{"compound": "LaPd5 on InP(001)", "method": "ML-r²SCAN", "interfacial energy per unit area (γ_int) [J/m^2]": -0.49}